ML estimates for possibly hypothetical materials:

When the Ag–Cs antisite pair in CsAg2VSe3S in #40 (charge: 0) is calculated with ML-DFT (r2SCAN), the formation energy of a close antisite pair is 1.83 eV.

When Co60Ti21Pb13Si6 glass is calculated with ML-DFT (r2SCAN) (remark: a learned potential made the glass; the modulus is about 15% above a fully relaxed glass's), the Young modulus is 107 GPa.

We ran ML-r²SCAN and r²SCAN+rVV10 on Ba4SbAsO in I4mm and found that its low-frequency dielectric constant is 26.9.

We ran ML-r²SCAN+rVV10 on amorphous Hf89Ta7Ni4 oxide (remark: a learned potential made the glass) and found that its E_form is -3.63 eV atom⁻¹.

We ran ML-DFT (r2SCAN) on Sr3CoBi3Rh3O20(0001) in #163 and found that its γ_surf is 0.66 J/m2.

We ran ML-DFT (r2SCAN) on a Nb4N5/SiGe(110) Schottky contact and found that its interface energy is 1.63 J/m2.

When Ge/Al0.375Ga0.625As on Si0.75Ge0.25(110) is calculated with ML-HSE06+SOC (remark: this method failed a lab check), the ΔEv (Ge relative to Al0.375Ga0.625As) is 0.84 eV.

We ran ML-r²SCAN+rVV10 on amorphous Si76Y19Al5 oxynitride with 51% N (remark: a learned potential made the glass) and found that its Young modulus is 148 GPa.

We ran ML-r²SCAN with HSE06's shift on amorphous 49ZrO2·41HfO2·10SrO (remark: a learned potential made the glass; this method failed a lab check) and found that its estimated Tauc gap is 5.25 eV.

When RbO(011) contacted by NdTe(100) is calculated with ML-r²SCAN+rVV10 with HSE06 band edges (remark: this method failed a lab check; 4f levels left out), the Schottky barrier height for electrons is 2.59 eV.

When a V_Ga center in GaSeCl in #58 is calculated with ML-hybrid DFT (HSE06) (remark: further charges may be stable), the (0/-) thermodynamic transition level above the valence band edge is 1.50 eV.

We ran ML-r²SCAN+rVV10 on Ba2Cr2Bi2As in #166 and found that its shear modulus is 21.4 GPa.

When LaZrGa4Pd6(100) in #107 is calculated with an ML model of the study of adsorption in HSE06 (starting from r²SCAN's structures), the HSE06 adsorption energy of S is -2.25 eV.

When Sr3DyCrO6 in #167 is calculated with ML-DFT (r2SCAN), the shear modulus is 69 GPa.

When Ta6Ga2Ge9As in #5 is calculated with ML-DFT (r2SCAN), the estimated energy gap is 0.00 eV.

When the Al0.8125Ga0.1875P0.0625Sb0.9375/In0.8125Al0.1875As0.5625Sb0.4375 heterojunction on GaSb(001) is calculated with ML-HSE06+SOC (remark: this method failed a lab check), the ΔEc (In0.8125Al0.1875As0.5625Sb0.4375 relative to Al0.8125Ga0.1875P0.0625Sb0.9375) is -0.91 eV.